Estimates for ideal, clean interfaces

- orthorhombic Pd3Te2(010)/orthorhombic Cu2MgSiSe4(010) interface: surrogate r2SCAN+rVV10 (remark: this method failed a lab check: work of separation) work of separation 0.74 J/m²